Machine-learning estimates for possibly hypothetical materials (not simulated directly).

Task: estimate the ML-r²SCAN result for the dilute limit of Ta doping in 3C-Ag.
Answer: dissolution energy from the elemental solute 2.21 eV

Task: estimate the ML-r²SCAN result for Y₃FeCo₈ in Ama2.
Answer: intraband plasma frequency 2.68 eV

Task: estimate the ML-r²SCAN+U and HSE06 result for NaCoCrF₆ in P-31c.
Answer: static dielectric constant ε_0 5.02

Q: What does ML-HSE06 give for TlBeInCl₄ in P-1?
A: The predicted bandgap energy is 3.84 eV.

Task: estimate the ML-HSE06 result for amorphous As10Si13Se47S30 (remark: a learned potential made the glass).
Answer: predicted band gap E_g excluding band-tail states 2.65 eV

Task: estimate the ML-r²SCAN with HSE06 band edges result for F_O in BaTiO₃ in R-3c (remark: further charges may be stable).
Answer: (+/0) charge transition level above the VBM 3.26 eV

Task: estimate the ML-r²SCAN result for HfAlGe in P-6m2 (remark: without LO-TO splitting).
Answer: highest optical phonon frequency at Γ 330 cm^-1

Task: estimate the ML-r²SCAN+U result for Sr2IO5 in C2.
Answer: hole effective mass 7.9 m_e

Task: estimate the ML-r²SCAN result for Ra₂MgPtO₆ in Fm-3m.
Answer: intraband plasma frequency 1.43 eV

Q: What does ML-HSE06 give for HoAlTe2 in F-43m (remark: 4f levels left out)?
A: The predicted bandgap energy is 0.20 eV.

Task: estimate the ML-r²SCAN result for a-Si–Y–Sc–O–N (23.7 at.% Si, 9.6 at.% Y, 3.7 at.% Sc, 54.2 at.% O and 8.8 at.% N) (remark: a learned potential made the glass).
Answer: predicted band gap including tail states 3.83 eV

Q: What does ML-r²SCAN+rVV10 with HSE06 band edges give for the TiTe₂/monolayer Sb₂Te₃ contact (remark: this method failed a lab check)?
A: The n-type Schottky barrier is 0.39 eV.

Task: estimate the ML-DD-RSH-CAM result for Hᵢ in Pb₂Ti₃O₈ in C2/m (remark: further charges may be stable).
Answer: (0/-) charge transition level above the VBM 3.14 eV

Q: What does ML-r²SCAN+D3 give for a-GaGeSbS (atomic ratio Ga:Ge:Sb:S = 59:7:9:25) (remark: a learned potential made the glass)?
A: The E_form is -0.35 eV atom⁻¹.

Q: What does ML-HSE06 give for N_S in CaWMo₂S₄ in P-1 (remark: further charges may be stable)?
A: The (0/-) charge transition level above the VBM is 0.29 eV.

Task: estimate the ML-r²SCAN+rVV10 result for the (001) Li₂CdSnS₄ surface in I-42m.
Answer: ionization potential 5.55 eV

Q: What does ML-r²SCAN+rVV10 with HSE06 band edges give for the Au(100)/Li₃TaO₄(010) contact (remark: this method failed a lab check)?
A: The n-type Schottky barrier is 2.82 eV.

Task: estimate the ML-r²SCAN+rVV10 result for amorphous Si48Mg37Sr15 oxide (remark: a learned potential made the glass).
Answer: density 3.03 g/cm3

Task: estimate the ML-r²SCAN result for the (0001) V₂Pd₂C surface in R-3m.
Answer: surface energy σ 1.19 J/m2

Task: estimate the ML-r²SCAN result for Bi₂Se₆O₂₁ in P-1.
Answer: static dielectric constant ε_0 13.5

Task: estimate the ML-r²SCAN+rVV10 result for Cs₂CuTaSe₄ in Fddd (remark: without LO-TO splitting).
Answer: highest optical phonon frequency at Γ 295 cm^-1

Q: What does ML-HSE06 with spin–orbit coupling give for the HgCdS (50% Hg)–InAlAs (25% In) heterointerface on a (001) InP substrate (remark: this method failed a lab check)?
A: The conduction band discontinuity ΔE_c (positive if higher in In₀.₂₅Al₀.₇₅As) is 1.27 eV.

Task: estimate the ML-r²SCAN result for amorphous HfO₂ with a crystalline ScTaN₂ metal gate (remark: a learned potential made the glass; this method failed a lab check).
Answer: effective metal work function 3.55 eV

Q: What does ML-r²SCAN+rVV10 give for MgZn₂Cu₆As₆ in P4₂/mcm?
A: The predicted bandgap energy is 0.00 eV.